Q: What does ML-r2SCAN give for PuCuP2 (Pnma) (remark: probably metallic, and in good metals electrons carry most of the heat)?
A: The minimum lattice thermal conductivity is 0.817 W/m-K.

Q: What does ML-r2SCAN+rVV10 give for KCd2AlTe4 (I-4)?
A: The in-plane (ab) electron effective mass is 0.172 m_0.